We used a machine-learned model to estimate what the named method would give for every value below; these are not calculations or measurements. Some random noise has been added.

Method: ML-estimated r2SCAN meta-GGA; property: film-substrate work of separation (including relaxation, with the impurity remaining on the surface where it is more stable); structure: a layer of Cd(0001) on a substrate of RhSi(001) with O at an areal density of 8.2 nm^-2 sandwiched between them (remark: not checked against measurements); value: about 0.94 J m-2.
For a system consisting of the Ni(001)/zinc blende-structured SiC(110) stack with B at a coverage of 0.78 ML between the layers (remark: not checked against measurements), the ML-estimated r2SCAN meta-GGA relaxed work of separation (cost per unit area of detaching the film, with the impurity on the more favourable face) is about 3.07 J m-2.
In the ML-estimated r2SCAN meta-GGA description of the Ag(111)/Ti-terminated Ti5Si3(10-11) stack with B at an areal density of 7.4 nm^-2 between the layers (remark: not checked against measurements), the film-substrate work of separation (including relaxation, with the impurity remaining on the surface where it is more stable) is about 1.4 J m-2.
This section concerns a layer of Ag(111) on a substrate of ReB2(11-20) with F at a dose of 4.0e14 cm^-2 sandwiched between them (remark: not checked against measurements), whose relaxed film-substrate work of separation in ML-estimated r2SCAN meta-GGA is 1.04 J m-2.
For the Pb(111)/NaCl(001) boundary decorated with 0.58 ML of O (remark: not checked against measurements), the work of separation (relaxed separated slabs minus the joined interface, per unit area, with the impurity on its preferred side) at the ML-estimated r2SCAN meta-GGA level of theory is 0.1 J m-2.
The work of separation for a film of In(101) on SrMoO3(110) with a sheet density of 7.2e14 F atoms per cm² at the interface (remark: not checked against measurements), according to ML-estimated r2SCAN meta-GGA, is 0.2 J m-2.
For B-terminated MoB2(0001) covered first with B at 8.5 atoms per nm² and then with Na(110) (remark: not checked against measurements), we find the ML-estimated r2SCAN meta-GGA work of separation to be about 1.3 J m-2.
Using ML-estimated r2SCAN meta-GGA, we find that the interfacial work of separation (both surfaces relaxed, impurity retained by the one that binds it more strongly) for the CuPd(110)/YVO4(100) interface with an amount of Ti equivalent to 1/2 ML (remark: not checked against measurements) is 2.0 J m-2.
ML-estimated r2SCAN+rVV10 | a layer of Cu3Au(111) on a substrate of VB(101) with a sheet density of 3.0e14 B atoms per cm² sandwiched between them (remark: this method has passed no lab check, and failed one on pairs that react) | work of separation | 3.4 J m-2
Result for Cr(110) on WB(112) with 5.2e14 atoms/cm² of N trapped beneath the film (remark: not checked against measurements), ML-estimated r2SCAN meta-GGA level, separation energy per unit area (after relaxation, impurity kept on the side that minimizes the energy): about 3.0 J m-2.
